Predictions of a model fitted to DFT for real and hypothetical materials (not calculations).

crystal	space group	theory	energy of formation [eV per atom]
As5 B3 Cs3 Cu3 K3	Cc	ML-r²SCAN+rVV10	-0.38
Bi6 Pt11 Rh1 Te3 Y5	Cmcm	ML-DFT (r2SCAN)	-0.77
Hf3Ga2Al4	C2/m	ML-DFT (r2SCAN)	-0.47
Mg1 Pd3 Sb1	P2/m	ML-optB86b-vdW	-0.50